crystal & space group & system & method & remark & result \\
\hline
HfZr2Fe6Sn3 & Immm & - & ML-r²SCAN & - & bulk modulus B$_0$ 124 GPa \\
Sr$_4$Hf$_3$SiB$_8$O$_{24}$ & R-3 & - & ML-r2SCAN+rVV10 & - & E$_f$ -3.18 eV atom⁻¹ \\
SnBa$_2$As$_4$ & I-42d & iron-on-tin substitution (Fe$_{Sn}$) & an ML model of the study of a defect (r2SCAN, against HSE06's band edges) & further charges may be stable & ΔE$_f$ of the defect at midgap under optimal growth conditions for its formation 1.11 eV \\
Y4RhCu & Cmmm & - & ML-r²SCAN & - & plasma energy ħω_p 3.00 eV \\
UZr$_3$BaO$_{10}$ & P-62c & - & ML-r²SCAN & - & predicted band gap E$_g$ 2.09 eV \\
monoclinic ZrS$_3$(001)/tetragonal SnO$_2$(100) heterointerface, coincidence cell 2 & - & - & ML-r2SCAN+rVV10 with HSE06 band edges & - & valence band offset E$_v$(ZrS$_3$) − E$_v$(SnO$_2$) 2.31 eV \\
FeSi2 & P6222 & (10-13) surface, from the bulk band edges & ML-HSE & - & ionization energy 4.93 eV \\
BeCu/Si(100) interface, with interfacial Au & - & - & ML-r2SCAN with HSE06 band edges & this method failed a lab check & E$_c$ − E$_F$ at the interface 0.54 eV \\
Er2TiZn3 & R-3m & - & ML-r²SCAN & - & bulk modulus B$_0$ 81 GPa \\
CoTbC & P4$_2$/mmc & - & ML-r²SCAN & - & E$_f$ -0.37 eV atom⁻¹ \\
IrGaO$_3$ & P6$_3$/mmc & (10-10) facet & ML-r²SCAN & - & ionization energy 4.87 eV \\
In$_5$As$_3$Se$_3$ & Pmm2 & nitrogen-on-selenium substitution (N$_{Se}$), in the growth that favours it most & ML-r2SCAN+rVV10 with HSE06 band edges & further charges may be stable & formation energy (E$_F$ = E$_g$/2) 2.70 eV \\